A fitted model's guesses for materials that may not exist (not first-principles results)

Calculations on amorphous Hf71Al20Si9 oxynitride with 38% N with ML-r²SCAN+rVV10 (remark: a learned potential made the glass) yield a ΔE_f of -2.77 eV per atom. Calculations on a-Al–Sc–O–N (37.6 at.% Al, 3.7 at.% Sc, 52.3 at.% O and 6.5 at.% N) with ML-r²SCAN+rVV10 (remark: a learned potential made the glass) yield a ΔE_f of -3.05 eV per atom. Calculations on a-Ta–Hf–Ti–Sr–O (12.2 at.% Ta, 9.9 at.% Hf, 5.6 at.% Ti, 5.3 at.% Sr and 66.9 at.% O) with ML-r²SCAN+rVV10 (remark: a learned potential made the glass) yield a ΔE_f of -3.36 eV per atom. Calculations on a-Nb–In–Sn–Hf–O (15.9 at.% Nb, 10 at.% In, 3.2 at.% Sn, 3.2 at.% Hf and 67.6 at.% O) with ML-r²SCAN+rVV10 (remark: a learned potential made the glass) yield a ΔE_f of -2.59 eV per atom. Calculations on a-HfSbS (atomic ratio Hf:Sb:S = 25:55:20) with ML-r²SCAN+rVV10 (remark: a learned potential made the glass) yield a ΔE_f of -0.47 eV per atom. With ML-r²SCAN+rVV10, we obtain for a-GeSbS (atomic ratio Ge:Sb:S = 38:31:31) (remark: a learned potential made the glass) a ΔE_f of -0.03 eV per atom. With ML-r²SCAN, we obtain for amorphous W61Ti33Fe6 (remark: a learned potential made the glass) a ΔE_f of 0.26 eV per atom. With ML-r²SCAN+rVV10, we obtain for a-Zr–Nb–O (24.4 at.% Zr, 7.7 at.% Nb and 67.9 at.% O) (remark: a learned potential made the glass) a ΔE_f of -3.45 eV per atom. With ML-r²SCAN+rVV10, we obtain for amorphous S59B41 oxide (remark: a learned potential made the glass) a ΔE_f of -2.00 eV per atom. Calculations on a-Ti–Nb–O (23.6 at.% Ti, 8.3 at.% Nb and 68.1 at.% O) with ML-r²SCAN+rVV10 (remark: a learned potential made the glass) yield a ΔE_f of -3.17 eV per atom. Calculations on a-GeSiSe (atomic ratio Ge:Si:Se = 14:9:77) with ML-r²SCAN+rVV10 (remark: a learned potential made the glass) yield a ΔE_f of -0.17 eV per atom. Calculations on a-SiN1.128 (density 2.583 g/cm³) with ML-r²SCAN+rVV10 (remark: a learned potential made the glass) yield a ΔE_f of -0.89 eV per atom. Calculations on a-La–Al–Hf–Zr–O–N (17.9 at.% La, 9.2 at.% Al, 7.5 at.% Hf, 7.1 at.% Zr, 35.6 at.% O and 22.8 at.% N) with ML-r²SCAN+rVV10 (remark: a learned potential made the glass) yield a ΔE_f of -2.77 eV per atom. Calculations on a-AsSbTe (atomic ratio As:Sb:Te = 25:27:48) with ML-r²SCAN+rVV10 (remark: a learned potential made the glass) yield a ΔE_f of 0.06 eV per atom. With ML-r²SCAN+rVV10, we obtain for a-Zr–Nb–Si–O (23.3 at.% Zr, 5.8 at.% Nb, 3.2 at.% Si and 67.6 at.% O) (remark: a learned potential made the glass) a ΔE_f of -3.42 eV per atom. Calculations on a-La–Nb–O (23.2 at.% La, 12 at.% Nb and 64.8 at.% O) with ML-r²SCAN+rVV10 (remark: a learned potential made the glass) yield a ΔE_f of -3.49 eV per atom. With ML-r²SCAN+rVV10, we obtain for amorphous Hf54Ta27N19 oxide (remark: a learned potential made the glass) a ΔE_f of -3.23 eV per atom. Calculations on amorphous In41Zn23Ge19Sn17 oxide with ML-r²SCAN+rVV10 (remark: a learned potential made the glass) yield a ΔE_f of -1.73 eV per atom. Calculations on a-Si–P–B–O (20.6 at.% Si, 6.6 at.% P, 6 at.% B and 66.8 at.% O) with ML-r²SCAN+rVV10 (remark: a learned potential made the glass) yield a ΔE_f of -2.74 eV per atom. Calculations on amorphous Y82Mg18 oxide with ML-r²SCAN+rVV10 (remark: a learned potential made the glass) yield a ΔE_f of -3.65 eV per atom. Calculations on a-SiBN:H (6 at.% Si, 52 at.% B, 28 at.% N and 14 at.% H, density 1.729 g/cm³) with ML-r²SCAN+rVV10 (remark: a learned potential made the glass) yield a ΔE_f of -0.45 eV per atom. Calculations on amorphous Si74Zr18Ba8 oxide with ML-r²SCAN+rVV10 (remark: a learned potential made the glass) yield a ΔE_f of -3.12 eV per atom. Calculations on amorphous As44Se30S26 with ML-r²SCAN+rVV10 (remark: a learned potential made the glass) yield a ΔE_f of -0.03 eV per atom. Calculations on a-SiTe (atomic ratio Si:Te = 62:38) with ML-r²SCAN+rVV10 (remark: a learned potential made the glass) yield a ΔE_f of 0.10 eV per atom. Calculations on a-AsTeSe (atomic ratio As:Te:Se = 26:51:23) with ML-r²SCAN+rVV10 (remark: a learned potential made the glass) yield a ΔE_f of 0.08 eV per atom. Calculations on a-In–Mg–W–Sn–O (12.5 at.% In, 11.4 at.% Mg, 7 at.% W, 5.9 at.% Sn and 63.1 at.% O) with ML-r²SCAN+rVV10 (remark: a learned potential made the glass) yield a ΔE_f of -2.19 eV per atom. With ML-r²SCAN+rVV10, we obtain for a-Te–Si–O (28 at.% Te, 5.3 at.% Si and 66.7 at.% O) (remark: a learned potential made the glass) a ΔE_f of -1.36 eV per atom. With ML-r²SCAN+rVV10, we obtain for a-InSbSe (atomic ratio In:Sb:Se = 4:11:85) (remark: a learned potential made the glass) a ΔE_f of -0.02 eV per atom. With ML-r²SCAN+rVV10, we obtain for amorphous Ta56Al33Nb11 oxide (remark: a learned potential made the glass) a ΔE_f of -3.05 eV per atom. With ML-r²SCAN+rVV10, we obtain for amorphous Si66Ti17B17 oxide (remark: a learned potential made the glass) a ΔE_f of -2.95 eV per atom. Calculations on amorphous Co21Mg38B17P24 with ML-r²SCAN (remark: a learned potential made the glass) yield a ΔE_f of -0.24 eV per atom. With ML-r²SCAN+rVV10, we obtain for a-SiN:H (44 at.% Si, 22 at.% N and 34 at.% H, density 1.629 g/cm³) (remark: a learned potential made the glass) a ΔE_f of -0.28 eV per atom.